Surrogate-model predictions

At the ML-predicted r2SCAN+rVV10 level, the orthorhombic Co2Si(100)/cubic GaN(100) interface (remark: this method failed a lab check: work of separation) shows a W_sep of 3.95 J/m².
According to ML-predicted r2SCAN+rVV10, the cubic PrH2(111)/cubic SrTl(111) interface has a W_sep of 1.04 J/m².